Read every value below as a machine-learned estimate of what the stated method would give, not as a calculation or measurement. Some random noise has been added.

For a system consisting of an extra vanadium atom between lattice sites with a single P atom replacing As as its nearest neighbour in BAs (F-43m) (remark: all defects neutral), the ML-estimated HSE06 pairwise binding energy is 0.70 eV.
With exchange and correlation described by ML-estimated r2SCAN, the interface segregation energy (lowest-energy interface site minus semiconductor bulk site) for Mg substituting for Si at the junction of RhSb (relaxed from COD 9009911) and Si(001) (remark: an idealized interface) is -3.25 eV.
[ML-estimated r2SCAN] The relaxed work of separation for the In(101)/VSi-ended A15-type V3Si(001) stack with 9.2 atoms/nm² of F between the layers (remark: not checked against measurements) is 0.4 J/m².
We report the ML-estimated HSE06 pair binding energy (energy of the isolated neutral defects minus that of the neutral pair) for fluorite CeO2 with P at a site normally held by Ce sitting right next to a single Bi atom replacing Ce as 2.50 eV.
For one Ni atom in an interstitial position at the Ge(110) face beneath a layer of NbGe2 (CrSi2 type) (remark: an idealized interface), the ML-estimated r2SCAN segregation energy (dopant energy at the best interface site minus that inside the semiconductor) is about -1.72 eV.
We report the ML-estimated r2SCAN bulk-to-interface transfer energy (dopant energy at the best interface site minus that in the semiconductor) for B occupying one Si site at the interface of Si(001) with an overlayer of NbNi3 (relaxed from COD 1522733) (remark: an idealized interface) as -0.5 eV.
According to ML-estimated r2SCAN, the dopant segregation energy (best interface site relative to the semiconductor interior, negative if the interface is preferred) for Zn at an interstitial site at the Si(001) face beneath a layer of amorphous Ho2Si2O7 (remark: an idealized interface; a learned potential made the glass) equals -3.6 eV.
The ML-estimated r2SCAN functional places the interface segregation energy (lowest-energy interface site minus semiconductor bulk site) for Te substituting for Si sitting between the ZrSi film and the Si(110) surface (remark: an idealized interface) at about -1.6 eV.
With ML-estimated HSE06, the neutral-state binding energy for Ge with a vacancy sitting right next to a single W atom replacing Ge is 1.7 eV.
For reference, the ML-estimated r2SCAN segregation energy (negative when the best interface site is more stable than a site inside the semiconductor) for the Ti interstitial at the boundary between Ge(111) and a film of Pt3Si (cementite type) (remark: an idealized interface) is -3.6 eV.
Entry for InP (F-43m) with a vacancy on the In sublattice sitting right next to Cl at a site normally held by P (remark: all defects neutral): ML-estimated HSE06 defect-defect binding energy = 3.09 eV.
According to ML-estimated HSE06, the capture energy (drop in energy on adding one neutral interstitial to the neutral cluster) for silicon containing an interstitial Ag atom attached to a vacancy whose nearest neighbours include four Mg equals 3.4 eV.
Here the association energy (energy released on pairing, with all species neutral) for N substituting for O with a single Cu interstitial as its nearest neighbour in LaAlO3 is given by ML-estimated HSE06 as 3.8 eV.
Note that the ML-estimated r2SCAN segregation energy per atom (most stable interface position minus a position inside the semiconductor) for the F interstitial at the interface between amorphous Ga2O3 and Si3Ge(001) (remark: an idealized interface; a learned potential made the glass) is about -1.5 eV.
